Machine-learning estimates, not calculations

At the ML-estimated r²SCAN level, vanadium interstitial migration in diamond-cubic Si (Fd-3m) (1+ charge state) shows a migration barrier of 1.26 eV. At the surrogate r2SCAN level, Te(N) diffusing via V(N) in the -2 charge state in GaN (P63mc) (wurtzite) shows a migration barrier of 4.48 eV. According to ML-r2SCAN, the interstitial Cr atom [+2] in Y3Al5O12 (garnet) has a hopping barrier for long-range diffusion of 0.9 eV. According to ML-estimated HSE06, Cr in interstitial configuration, q = +1 in CdTe (F-43m) (zinc-blende) has a migration barrier of 0.48 eV. According to ML-predicted r2SCAN, N atom at an interstitial site in the -1 charge state in ZrO2 (P42/nmc) (tetragonal) has a hopping barrier for long-range diffusion of 1.11 eV. According to estimated r2SCAN, Hf_Y bound to a nearest-neighbour Y vacancy in charge state -2 in rhombohedral YOF has a migration enthalpy of 3.33 eV. At the estimated r2SCAN level, the interstitial Ru atom [+2] in zinc-blende ZnS shows an energy barrier for diffusion (excluding formation) of 1.32 eV. According to ML-estimated r2SCAN, interstitial W carrying total charge +3 in YF3 (Pnma) (orthorhombic) has a migration enthalpy of 2.02 eV.